Machine-learning estimates, not calculations

4H-carborundum, Si vacancy defect neighboring a Cu interstitial defect by ML-predicted HSE06 hybrid DFT -> pairing energy (positive = bound) for neutral pair from neutral constituents 4.42 eV
o-hafnium(IV) oxide (Pca21), Ta-on-Hf substitution neighboring a Ni interstitial defect by surrogate HSE06 hybrid DFT (remark: shallow levels aren't counted) -> (2+/+) charge transition level above the VBM 2.92 eV